Estimated by a model fitted to DFT

surrogate HSE06 predicts that In on C's site next to a vacancy of C in C [Fd-3m] (remark: shallow levels aren't counted) has a (0/-) charge transition level above the VBM of 1.72 eV.
surrogate HSE06 predicts that S on As's site next to Ta on Ga's site in zinc-blende GaAs [F-43m] (remark: shallow levels aren't counted) has a (2+/+) charge transition level above the VBM of 0.34 eV.
ML-predicted HSE06 predicts that a F–Ca defect pair (F_P–Ca_Ga) in zinc-blende gallium phosphide [F-43m] (remark: shallow levels aren't counted) has a (+/0) charge transition level above the VBM of 1.26 eV.
ML-predicted HSE06 gives a Sn–Sn defect pair (Sn_Al–Sn_Al) in sapphire (alumina) (remark: shallow levels aren't counted) a (2+/0) charge transition level above the VBM of 5.11 eV.
ML-estimated HSE06 gives As on Al's site next to Mn on Al's site in wurtzite AlN [P63mc] (remark: shallow levels aren't counted) a (3+/2+) charge transition level above the VBM of 0.3 eV.
surrogate HSE06 gives a vacancy–Sc defect pair (V_O–Sc_Be) in wurtzite beryllium oxide (remark: shallow levels aren't counted) a (+/0) charge transition level above the VBM of 6.22 eV.
ML-HSE06 predicts that an Ag–Ag defect pair (Ag_Si–Ag_Si) in β-silicon nitride [P63/m] (remark: shallow levels aren't counted) has a (+/0) charge transition level above the VBM of 0.12 eV.
ML-estimated HSE06 predicts that an In–Cd defect pair (In_Zr–Cd_Zr) in baddeleyite (zirconia) (remark: shallow levels aren't counted) has a (0/-) charge transition level above the VBM of 0.87 eV.
ML-HSE06 gives a Mn–I defect pair (Mn_i–I_O) in HfSiO4 (hafnium silicate) [I41/amd] (remark: shallow levels aren't counted) a (3+/2+) charge transition level above the VBM of 2.56 eV.
ML-estimated HSE06 gives a C–Cu defect pair (C_i–Cu_Al) in rhombohedral perovskite lanthanum aluminate (remark: shallow levels aren't counted) a (2-/3-) charge transition level above the VBM of 4.36 eV.
surrogate HSE06 gives a Li–B defect pair (Li_i–B_C) in 4H-silicon carbide (remark: shallow levels aren't counted) a (+/0) charge transition level above the VBM of 0.2 eV.
ML-HSE06 gives a Mn–Be defect pair (Mn_i–Be_i) in anatase titanium dioxide (remark: shallow levels aren't counted) a (6+/5+) charge transition level above the VBM of 1.47 eV.
ML-estimated HSE06 predicts that a Na–C defect pair (Na_i–C_B) in c-boron nitride (remark: shallow levels aren't counted) has a (2+/0) charge transition level above the VBM of 3.71 eV.
ML-HSE06 gives P on Ge's site next to interstitial Li in diamond-cubic Ge [Fd-3m] (remark: shallow levels aren't counted) a (2+/0) charge transition level above the VBM of 0.55 eV.
ML-HSE06 gives a Mg–Mg defect pair (Mg_Mo–Mg_Mo) in molybdenite (molybdenum disulfide) [P63/mmc] (remark: shallow levels aren't counted) a (2-/3-) charge transition level above the VBM of 0.98 eV.
ML-HSE06 predicts that Ag on Ga's site next to Ca on In's site in CuAu-I ordered InGaAs2 [P-4m2] (an ordered alloy) (remark: shallow levels aren't counted) has a (0/-) charge transition level above the VBM of 0.11 eV.
ML-estimated HSE06 gives a Ga–Cu defect pair (Ga_Mg–Cu_Mg) in periclase (magnesium oxide) (remark: shallow levels aren't counted) a (0/2-) charge transition level above the VBM of 6.01 eV.
ML-HSE06 gives the vanadium interstitial next to the Be interstitial in sphalerite (zinc sulfide) (remark: shallow levels aren't counted) a (3+/+) charge transition level above the VBM of 1.75 eV.
ML-estimated HSE06 gives the vanadium interstitial next to P at a substitutional site in diamond cubic silicon [Fd-3m] (remark: shallow levels aren't counted) a (2+/+) charge transition level above the VBM of 0.49 eV.
estimated HSE06 predicts that a W–Si defect pair (W_Ca–Si_F) in CaF2 (calcium fluoride) [Fm-3m] (remark: shallow levels aren't counted) has a (3-/4-) charge transition level above the VBM of 9.4 eV.
ML-HSE06 gives a P–N defect pair (P_O–N_O) in monoclinic hafnium oxide [P21/c] (remark: shallow levels aren't counted) a (4+/2+) charge transition level above the VBM of 2.24 eV.
ML-predicted HSE06 predicts that a Cr–Ti defect pair (Cr_i–Ti_In) in c-indium oxide (remark: shallow levels aren't counted) has a (3+/2+) charge transition level above the VBM of 1.89 eV.
surrogate HSE06 predicts that Ba on Ga's site next to Ca on Ga's site in InGaZnO4 [P2/m] (an ordered alloy) (remark: shallow levels aren't counted) has a (-/2-) charge transition level above the VBM of 1.59 eV.
ML-HSE06 gives As on O's site next to Zn on Y's site in cubic Y2O3 [Ia-3] (remark: shallow levels aren't counted) a (-/2-) charge transition level above the VBM of 3.3 eV.
ML-estimated HSE06 predicts that an Y–F defect pair (Y_Si–F_O) in alpha-quartz silica (remark: shallow levels aren't counted) has a (0/2-) charge transition level above the VBM of 6.52 eV.
ML-estimated HSE06 predicts that a vacancy–Cl defect pair (V_P–Cl_P) in zinc-blende indium phosphide [F-43m] (remark: shallow levels aren't counted) has a (3+/+) charge transition level above the VBM of 0.49 eV.
surrogate HSE06 gives a vacancy–Te defect pair (V_Sn–Te_O) in tetragonal rutile tin dioxide (remark: shallow levels aren't counted) a (+/0) charge transition level above the VBM of 1.96 eV.
surrogate HSE06 predicts that a K–Be defect pair (K_La–Be_La) in A-type lanthanum oxide (remark: shallow levels aren't counted) has a (0/-) charge transition level above the VBM of 1.12 eV.
ML-estimated HSE06 predicts that a vacancy–Nb defect pair (V_N–Nb_Ga) in wurtzite gallium nitride (remark: shallow levels aren't counted) has a (0/-) charge transition level above the VBM of 3.06 eV.
estimated HSE06 predicts that a F–Cd defect pair (F_i–Cd_Zn) in wurtzite zinc oxide [P63mc] (remark: shallow levels aren't counted) has a (+/0) charge transition level above the VBM of 0.27 eV.
estimated HSE06 gives a Si–F defect pair (Si_Hf–F_O) in ordered Hf0.5Zr0.5O2 [Pc] (an ordered alloy) (remark: shallow levels aren't counted) a (-/3-) charge transition level above the VBM of 5.24 eV.
surrogate HSE06 predicts that B on Ti's site next to interstitial Be in tetragonal SrTiO3 [I4/mcm] (remark: shallow levels aren't counted) has a (2+/+) charge transition level above the VBM of 0.56 eV.